Machine-learning estimates, not calculations

hexagonal Pd$_{2}$Si (11-21)/rhombohedral PtCoO$_{2}$ (0001) by ML-r2SCAN+rVV10 => work of separation W$_{sep}$ 5.08 J/m2
P42/n Zr3Si(110) on Pm-3m NdHg(110) by ML-r2SCAN+rVV10 => work of separation W$_{sep}$ 2.49 J/m2
orthorhombic PtGe$_{2}$ (110)/tetragonal In (110) by ML-r2SCAN+rVV10 => work of separation W$_{sep}$ 1.24 J/m2
Ag(111) on YF3(010) (β-YF3 structure) by ML-r2SCAN+rVV10 (remark: this method failed a lab check: a work of adhesion's change between two substrates) => work of separation W$_{sep}$ 0.39 J/m2
cubic Mo$_{3}$Si (110)/cubic Cu$_{3}$NbS$_{4}$ (110) by ML-r2SCAN+rVV10 (remark: this method failed a lab check: work of separation) => work of separation W$_{sep}$ 2.75 J/m2
orthorhombic AlO$_{2}$H (100)/tetragonal PrSF (001) by ML-r2SCAN+rVV10 => work of separation W$_{sep}$ 0.37 J/m2
monoclinic Nb$_{6}$C$_{5}$ (110)/cubic HfRu (110) by ML-r2SCAN+rVV10 => work of separation W$_{sep}$ 3.72 J/m2
hexagonal Zr$_{5}$Ge$_{3}$ (10-10)/hexagonal NbAu$_{2}$ (10-11) by ML-r2SCAN+rVV10 => work of separation W$_{sep}$ 3.76 J/m2
cubic LaZn (100)/tetragonal TiAl$_{3}$ (001) by ML-r2SCAN+rVV10 => work of separation W$_{sep}$ 3.05 J/m2
Pm-3m NdHg(100) on P42/mnm IrO2(101) by ML-r2SCAN+rVV10 => work of separation W$_{sep}$ 4.73 J/m2
hexagonal PdTe (10-10)/orthorhombic Zr$_{3}$AlN (001) by ML-r2SCAN+rVV10 => work of separation W$_{sep}$ 2.49 J/m2
cubic Ta (110)/orthorhombic FeAl$_{6}$ (111) by ML-r2SCAN+rVV10 => work of separation W$_{sep}$ 3.82 J/m2
orthorhombic MoP$_{2}$ (111)/cubic YZn (110) by ML-r2SCAN+rVV10 => work of separation W$_{sep}$ 2.94 J/m2
tetragonal BaO$_{2}$ (001)/trigonal BaMg$_{2}$As$_{2}$ (0001) by ML-r2SCAN+rVV10 => work of separation W$_{sep}$ 0.83 J/m2
hexagonal HfB$_{2}$ (0001)/cubic InP (111)B by ML-r2SCAN+rVV10 (remark: this method failed a lab check: work of separation) => work of separation W$_{sep}$ 3.61 J/m2
cubic LaTe (100)/tetragonal NbGa$_{3}$ (112) by ML-r2SCAN+rVV10 => work of separation W$_{sep}$ 1.49 J/m2
hexagonal NaO (0001)/orthorhombic TlF (001) by ML-r2SCAN+rVV10 => work of separation W$_{sep}$ 0.59 J/m2
Al(001) on MoO2(−101) (tugarinovite structure) by ML-r2SCAN+rVV10 (remark: this method has passed no lab check, and failed one on pairs that react) => work of separation W$_{sep}$ 2.77 J/m2
cubic NbIr$_{3}$ (111)/tetragonal MnPt (101) by ML-r2SCAN+rVV10 => work of separation W$_{sep}$ 4.83 J/m2
trigonal Sc$_{2}$C (10-10)/cubic VTc (111) by ML-r2SCAN+rVV10 => work of separation W$_{sep}$ 3.29 J/m2
cubic YZn (100)/hexagonal ZrTe (10-10) by ML-r2SCAN+rVV10 => work of separation W$_{sep}$ 1.87 J/m2
hexagonal Zr$_{2}$InN (0001)/cubic Ti$_{3}$AlC (110) by ML-r2SCAN+rVV10 => work of separation W$_{sep}$ 4.41 J/m2
Ti(0001) on W2B(101) (CuAl2 structure) by ML-r2SCAN+rVV10 (remark: this method has passed no lab check, and failed one on pairs that react) => work of separation W$_{sep}$ 5.79 J/m2
cubic NdCd (110)/orthorhombic NdRhO$_{3}$ (100) by ML-r2SCAN+rVV10 (remark: this method failed a lab check: work of separation) => work of separation W$_{sep}$ 3.81 J/m2
hexagonal Ni$_{3}$N (11-21)/rhombohedral RbYS$_{2}$ (0001) by ML-r2SCAN+rVV10 (remark: this method failed a lab check: work of separation) => work of separation W$_{sep}$ 0.42 J/m2
cubic ThSe (100)/tetragonal ZrAl$_{3}$ (001) by ML-r2SCAN+rVV10 => work of separation W$_{sep}$ 2.29 J/m2
tetragonal YB$_{4}$ (100)/cubic K$_{2}$PdCl$_{6}$ (111) by ML-r2SCAN+rVV10 (remark: this method failed a lab check: work of separation) => work of separation W$_{sep}$ 1.56 J/m2
tetragonal Ta$_{4}$N$_{5}$ (100)/tetragonal InGaSb$_{2}$ (001) [zincblende (100)] by ML-r2SCAN+rVV10 (remark: this method failed a lab check: work of separation) => work of separation W$_{sep}$ 1.6 J/m2
hexagonal Ho (0001)/cubic La (100) by ML-r2SCAN+rVV10 => work of separation W$_{sep}$ 1.97 J/m2
cubic TiIr$_{3}$ (110)/rhombohedral Ba$_{3}$V$_{2}$O$_{8}$ (01-15) by ML-r2SCAN+rVV10 (remark: this method failed a lab check: work of separation) => work of separation W$_{sep}$ 1.45 J/m2
orthorhombic Ru$_{5}$Si$_{3}$ (100)/hexagonal Cd (0001) by ML-r2SCAN+rVV10 => work of separation W$_{sep}$ 2.38 J/m2
tetragonal CoPt (100)/rhombohedral RbTbS$_{2}$ (10-14) by ML-r2SCAN+rVV10 (remark: this method failed a lab check: work of separation) => work of separation W$_{sep}$ 1.66 J/m2